crystal  space group  method  remark  result
MgCo2Ge  Fm-3m  ML-r2SCAN  -  cohesive energy 3.8 eV/atom
melt-quenched amorphous GeSiOx (Ge:Si = 89:11)  -  ML-r2SCAN+rVV10  a learned potential made the glass  mean bond length 1.73 Å
Zr4GaSb12  Im-3  ML-r2SCAN  -  elastic constant (C44) 30 GPa
Hf2Sc12TiCr9  Pmma  ML-r2SCAN  -  cohesive energy 4.1 eV/atom